Estimates, from a fitted model

compound | ML-estimated phonon thermal conductivity [W/(m K)]
Bi1 Pt2 Zr1 | 2.2
In1 P1 W1 | 7.3
Pr0.85Os0.1Fe3.9Sb12 | 1.2
Ag0.75InHg0.25Se2 | 0.48
Nb1 Pt6 Sb1 | 2.2
Ga1 Ge1 Se3 (No. 148) | 2.5
As1 Ca3 P1 (No. 59) | 1.9
O1 Re1 W1 | 30
Gd0.2225La0.6675Fe4Sb12.02 | 1.3
Sr0.98Fe4P0.03Sb12.05 | 1.8
Ag8 Eu3 Hg2 Sb6 | 0.51
VFe0.65Cu0.4Sb | 3.8
OsSbS0.96Se0.04 | 10
Pd4 Pt3 Ti3 Tl6 | 1.6
In0.2Fe0.8Sb (No. 216) | 2.3
SiN | 120